Rough figures, taken from calculations and perturbed at random.

Going by approximate HSE06 with spin–orbit coupling, the segregation energy E_seg from the bulk for Se for Si in plane 3 (site 1, with 4 Si as neighbours) at a contact of amorphous Ti0.50Si0.50 on Si, wide sample 7 (remark: the film changed) should be about -1.77 eV.
The approximate r2SCAN (VASP, relaxed) value of the segregation energy E_seg from the bulk for wide sample 7 of the contact of amorphous Ti0.50(Si,Ge)0.50 on Si0.5Ge0.5 with Ge replaced by As at plane 3, site 5 (2 Ge and 2 Si neighbours) is about -1.1 eV.
For S migration by the vacancy mechanism in HfO2 (Pca21, polar orthorhombic, on O's site, paired with a vacancy of O, charge +2), the migration barrier along [0 0 1] expected from approximate HSE06 is about 1.64 eV.
Method: approximate r2SCAN; property: highest saddle-point energy for solute jumps; structure: vacancy-assisted diffusion of substitutional Zr on Y sites in rhombohedral yttrium oxyfluoride (R-3m, -2 charge state) (remark: In r2SCAN the search met a form with two or more host atoms on other elements' sites, 3.0 eV under the path's top); value: about 3.4 eV.
At the approximate r2SCAN level, the lowest energy found at a separation of 4.49 Å relative to the nearest-neighbor pair (charge state 0) for Be on Ga's site next to Cl on O's site in beta-Ga2O3 (C2/m) is 1.07 eV.
The approximate HSE06 data give the migration barrier within the (0 0 1) plane for Co migration by the interstitial mechanism in SiC (P63mc, 4H, charge 0, unpaired electrons: 1) as about 2.16 eV.
The approximate HSE06 data give the binding energy E_b for Y_Al[0] + V_Al[0] ⇌ (Y_Al-V_Al)[0] (> 0 is attractive) for an Y-on-Al substitution adjacent to an Al vacancy in sapphire (alumina) (remark: Y_Al–v_Al can rearrange into a lower defect; v_Al can rearrange into a lower defect) as 0.85 eV.
In approximate HSE06, the metastable (+1/0) thermodynamic transition level above the valence band edge associated with a S-on-O substitution adjacent to Li in an interstitial position in alpha-quartz silica (P3221) (remark: S_O–Li_i(+1) is lower with its parts further apart; the host may rearrange around S_O–Li_i(0)) is 6.86 eV.
The value we adopt for the approximate HSE06 binding energy E_b for neutral defects (> 0 is attractive) of La on Hf's site next to Sc on Hf's site in monoclinic HfO2 (P21/c) (remark: the host may rearrange around La_Hf–Sc_Hf(0)) is about 1.2 eV.
This section concerns a N-on-O substitution adjacent to H in an interstitial position in hafnon (hafnium silicate), whose metastable (+1/0) thermodynamic transition level below the conduction band edge in approximate HSE06 is about 6.09 eV.
